Machine-learning estimates, not calculations

The Al_Si–Cl_i complex in zircon-type HfO4Si was studied in ML-estimated DFT-HSE06, where its binding energy (positive if they attract) (between neutral defects) equals 3.66 eV.

Within estimated DFT-HSE06, the Al_Si–Ba_Si complex in 4H-CSi is found to have a binding energy (positive if they attract) (Al_Si(-1) + Ba_Si(0) → Al_Si–Ba_Si(-1)) of 0.33 eV.